Machine-learning estimates, not calculations

HfO2 (space group P21/c), interstitial silicon diffusion, monoclinic, charge 0; ML-r2SCAN; migration enthalpy: 2.25 eV
anatase TiO2, Ni_i interstitial beside K substituting for Ti; estimated HSE06; binding energy (Fermi level at mid-gap): 0.92 eV
wurtzite AlN, Cl on N's site next to interstitial H; ML-HSE06 (remark: shallow levels aren't counted); ε(+3/+1) referenced to the valence band edge: 1.94 eV
Cu (space group Fm-3m), vacancy-assisted Zn on Cu sites (with V_Cu), fcc; estimated r2SCAN; migration barrier: 0.84 eV
CuAu-I ordered InGaAs2, substitutional F on the As sublattice paired with Si on the In site, an ordered alloy; ML-predicted HSE06; binding energy of the complex formed via F_As(0) + Si_In(+1) + 2 e⁻ → F_As–Si_In(-1): 0.71 eV
quartz (SiO2) (space group P3221), interstitial Cu atom and As at a site normally held by Si side by side; surrogate HSE06; association energy for As_Si(-1) + Cu_i(-1) → As_Si–Cu_i(-2): 0.26 eV
3C-SiC, nearest-neighbour configuration of B on the Si sublattice and the Ga-on-Si substitution; estimated HSE06; binding energy of the complex formed via B_Si(0) + Ga_Si(-1) → B_Si–Ga_Si(-1): 0.18 eV
wurtzite GaN (space group P63mc), single Br atom replacing N paired with the Ti-on-Ga substitution at nearest-neighbour distance; ML-predicted HSE06 (remark: shallow levels aren't counted); transition level above valence band (+3/+2): 1.53 eV
HfSiO4, Se(i)^+2, zircon-type; ML-HSE06; migration energy: 1.23 eV
bixbyite Y2O3, interstitial carbon beside beryllium on the yttrium site; ML-predicted HSE06; charge-conserving binding energy for Be_Y(-1) + C_i(0) → Be_Y–C_i(-1): 1.5 eV
quartz-type GeO2, substitutional B on the Ge sublattice paired with substitutional Na on the Ge sublattice; surrogate HSE06; fixed-charge binding energy for B_Ge(-1) + Na_Ge(-1) → B_Ge–Na_Ge(-2): 0.69 eV
Hf0.5Zr0.5O2 in hafnia's polar orthorhombic form, with Hf and Zr in alternate (001) planes, diffusing Al interstitials with charge -1; estimated HSE06; migration barrier: 1.52 eV